Output of a DFT surrogate for possibly hypothetical materials:

Calculations on face-centered cubic rhodium(111) grown on tetragonal indium sulfide (001) with ML-r²SCAN+rVV10 (remark: this method failed a lab check) yield a work of separation W_sep of 1.78 J/m2.
With ML-r²SCAN+rVV10, we obtain for cubic PtAl(111) grown on trigonal tellurium(10-10) (remark: this method failed a lab check) a work of separation W_sep of 1.84 J/m2.
Calculations on monoclinic Ni3Sn4(100) grown on orthorhombic RbO(013), lattice match 2 with ML-r²SCAN+rVV10 (remark: this method failed a lab check) yield a work of separation W_sep of 0.78 J/m2.
With ML-r²SCAN+rVV10, we obtain for face-centered cubic aluminum(110) grown on orthorhombic ruthenium diboride (100) (remark: this method failed a lab check) a work of separation W_sep of 2.89 J/m2.